Predictions of a model fitted to DFT for known or invented materials

## Ba5Ge3F (space group I-4)
ML-r²SCAN results
vl: 3.09 km/s

## cesium chlorostannate (space group P2₁/c)
ML-r²SCAN+rVV10 results
vl: 2.56 km/s

## La2Ga3ZnSi4 (space group P-4m2)
ML-r²SCAN results
vl: 4.61 km/s

## Mn₃Al₂O₈ (space group P1)
ML-r²SCAN+U results
vl: 8.12 km/s

## TiCrMn (space group Amm2)
ML-r²SCAN results
vl: 6.09 km/s

## Bi2MnSe4 (space group Fd-3m)
ML-r²SCAN+rVV10 results
vl: 3.40 km/s

## ZrTi₄Al₆Zn (space group I4/mmm)
ML-r²SCAN results
vl: 7.23 km/s

## CaZn₂SnAl (space group Imm2)
ML-r²SCAN results
vl: 4.66 km/s

## Mo₆PdAs (space group Pm3̄)
ML-r²SCAN results
vl: 6.25 km/s

## Mg₁₃Ti₅O₁₂N₆ (space group C2/m)
ML-r²SCAN results
vl: 9.57 km/s

## Zr₁₁VO₂₄ (space group P1)
ML-r²SCAN+U results
vl: 7.39 km/s

## Y₂Pd (space group Fm3̄m)
ML-r²SCAN results
vl: 3.93 km/s